ML-DFT-r2SCAN predicts that Ta4RhGe [P4/mcc] has a fraction of incident sunlight absorbed by an opaque specimen of 42.0 %.